Machine-learning estimates for known or invented materials (not calculations)

With ML-r2SCAN, we obtain for NbV₃N₄ (R3̄m) an imaginary part of the dielectric function at 633 nm of 16.
Calculations on Nb₆Ti₂La₁₀Si₅ (Cmmm) with ML-r2SCAN yield an absorption cross section per unit volume of a small sphere in water from 400 to 700 nm of 14 μm²/μm³.
With ML-r2SCAN with HSE06 band edges, we obtain for ZrTe₃ deposited on GaN (101̄0) (remark: this method failed a lab check) a hole barrier height of 2.3 eV.
Calculations on cubic BaTe (100) on an orthorhombic Si₂N₂O (110) substrate with ML-r2SCAN+rVV10 yield an interfacial dipole shift of -1.3 eV.
Calculations on BAs₂PH₂ (C2/m) with ML-r2SCAN+rVV10 yield an E-modulus of 36 GPa.
With ML-r2SCAN, we obtain for Ni₃Rh₄B₃ (P6₃mc) a largest local moment of 0.4 Bohr magnetons.
With ML-r2SCAN+rVV10, we obtain for the Cr (110)–CeO₂ (110) (fluorite type) interface (remark: this method failed a lab check) a work of adhesion Wad (at most 2γ_metal) of 2.5 J m-2.
With ML-r2SCAN, we obtain for Cu₄RbCsSb₄ (I4/mmm) an absorptive part of the interband relative permittivity at 0.75 eV of 14.